orthorhombic Al5Co25SiSn8B4 in Amm2, #38; ML-r2SCAN meta-GGA; electronic density of states at the Fermi level N(EF) 0.367 per eV per atom
Mn4Zn3CdGe4 in I41/amd; ML-r2SCAN meta-GGA; absorptive part ε2 of the interband dielectric function averaged from 800 to 2500 nm 38.3
tetragonal La2Pd3Mg4Si in P-4m2, #115; ML-r2SCAN meta-GGA; product of resistivity and electron mean free path along the most favourable axis 14.5 ×10⁻¹⁶ Ω m²
tetragonal NiCdF4 in I41md, #109, at 300 kelvin; ML-r²SCAN+U; volumetric heat capacity at constant volume 2.79 MJ/(m³ K)
triclinic Y3In2S in P-1, #2; ML-r2SCAN meta-GGA; figure of merit ρ0λ 26.9 ×10⁻¹⁶ Ω m²
CuRh2O4 in Fd-3m; ML-r2SCAN meta-GGA; largest frequency gap in the phonon band structure 59 cm^-1
trigonal Cs2Fe2P2O7 in P-3m1, #164; ML-r2SCAN meta-GGA; atomization energy per atom with SOC 5.01 eV per atom
tetragonal ScTiAs in I4/mmm, #139; ML-r2SCAN meta-GGA; C33 210 GPa